Estimated by a model fitted to DFT

| Crystal | Symmetry | System | Method | Remark | Result |
|---|---|---|---|---|---|
| SiC | P63mc | 0 state of substitutional Sc on the Si sublattice diffusing with a Si vacancy, 4H | ML-r2SCAN | - | rate-limiting migration barrier 4.73 eV |
| θ-Al2O3 | - | nearest-neighbor pair of a Cu atom at an interstitial site and Cu in place of one Al atom | ML-predicted HSE06 | shallow levels aren't counted | (+1/0) level measured from the valence band maximum 2.25 eV |
| monoclinic HfO2 | - | interstitial Re atoms in the +2 charge state | ML-estimated r2SCAN | - | migration barrier 3.26 eV |